Properties predicted by machine learning for real and hypothetical materials (not first-principles results)

At the ML-DFT (r2SCAN) level, Mo1 Ni2 P3 Zn1 (110) [No. 11] shows a workfunction of 4.86 eV.
At the ML-r²SCAN+rVV10 with HSE06 band edges level, a film of La2O2Se(0001) (P-3m1) on Bi2TeO6(010) (Cmce), lattice match 2 shows a valence band offset ΔEv (positive if lower in Bi2TeO6) of 1.53 eV.
According to ML-r²SCAN with HSE06 band edges, the Ga(Li) defect in F6 Hg1 Li1 Tl1 [No. 163] (remark: further charges may be stable) has an ε(+1/0) − Ev of 3.05 eV.
According to ML-DFT (r2SCAN), crystalline MoTaN2 on amorphous ZrO2 with 7 O/nm² between them (remark: a learned potential made the glass) has an unrelaxed interfacial separation energy per unit area of 4.22 J/m^2.
According to ML-r²SCAN with HSE06's shift, amorphous La0.61Sc0.32W0.07O1.6 (remark: a learned potential made the glass; this method failed a lab check) has an estimated Tauc bandgap Eg of 4.57 eV.
According to ML-r²SCAN+rVV10 with HSE06 band edges, WSSe monolayer (S side down)/Ru(11-20) (remark: this method failed a lab check) has a φBn of 0.80 eV.
At the ML-DFT (r2SCAN) level, Ag12 Mg1 Pd12 Zn7 (211) [No. 2] shows a surface formation energy of 1.19 J/m^2.
According to ML-r²SCAN+rVV10, amorphous Si0.25As0.34Se0.41 (remark: a learned potential made the glass) has a formation energy per atom of -0.17 eV atom⁻¹.
At the ML-DFT (r2SCAN) level, the V(Cu)⁰ defect in Ca2 Cu2 Sn1 Y1 [No. 8] (Cu-rich chemical potentials) shows a formation enthalpy of 0.47 eV.
According to ML-DFT (r2SCAN), Fe and C on each other's sites in C1 Fe1 [No. 198] (charge: 0) has an E_f (close antisite pair) of 4.49 eV.
At the ML-DFT (r2SCAN) level, the (111) surface of FeNi5Cu2 [Cmmm] shows a surface formation energy of 2.24 J/m^2.
According to ML-DFT (r2SCAN), Hf4 Mg1 O9 [No. 12] has an electronic contribution to the dielectric constant of 4.25.